Estimated by a model fitted to DFT

ML-HSE06 gives Si occupying one Ga site paired with Li at an interstitial site at nearest-neighbour distance in zinc-blende GaAs (remark: shallow levels aren't counted) a ε(+2/0) referenced to the valence band edge of 1.22 eV. estimated HSE06 predicts that a nearest-neighbor pair of Ti at a Zr site and a Fe atom occupying a Zr site in monoclinic ZrO2 (remark: shallow levels aren't counted) has a ε(+3/+2) − E_V of 0.11 eV.